A fitted model's guesses (not calculations):

Sr₄La₂Cu₃As₁₂Ir₆Rh₃ [P-4m2], (112) facet by ML-RPBE -> energy of carbon adsorption with the revised Perdew–Burke–Ernzerhof (RPBE) functional 2.9 eV
AlAs/In₀.₅Ga₀.₅P₀.₇₅Sb₀.₂₅ heterojunction, pseudomorphic on InP(001) by ML-HSE06 with spin–orbit coupling (remark: this method failed a lab check) -> valence band offset Ev(AlAs) − Ev(In₀.₅Ga₀.₅P₀.₇₅Sb₀.₂₅) -0.5 eV
LaAl₉GePd₄ [Fm-3m] by ML-r2SCAN -> shear modulus G 50 GPa
monolayer SnO on Pd(110) by ML-r2SCAN+rVV10 with HSE06 band edges (remark: this method failed a lab check) -> n-type SBH 2.2 eV
amorphous Ge11S89 by ML-r2SCAN+D3 (remark: a learned potential made the glass) -> predicted energy gap excluding band tails 2.5 eV
bilayer CrSnP2Se6 by ML-r2SCAN+rVV10 (remark: this method failed a lab check) -> ideal work of separation 0.27 J/m²
BiFe₂Au₁₀ [P3] by ML-r2SCAN -> ΔHf 0.1 eV/atom
a-(Nb₂O₅)₀.₃₇₃(In₂O₃)₀.₃₂₂(SnO₂)₀.₃₀₅ by ML-r2SCAN (remark: a learned potential made the glass) -> static dielectric constant 19